# Learned estimates of DFT results for materials that may not exist (not simulated directly)

ML-r2SCAN run on Cu2SiS3 [Cc], neutral S vacancy defect finished: total magnetic moment change ΔM upon vacancy formation = 0.00 μ_B
ML-r2SCAN run on SrLaAuSi3 [Fmmm], neutral Au vacancy defect finished: total magnetic moment change ΔM upon vacancy formation = 0.00 μ_B
ML-PBEsol run on MgFeRh [Imma], neutral Mg vacancy defect finished: total magnetic moment change ΔM upon vacancy formation = 0.08 μ_B
ML-r2SCAN run on La5Pt3 [P4/ncc], neutral Pt vacancy defect finished: total magnetic moment change ΔM upon vacancy formation = 0.00 μ_B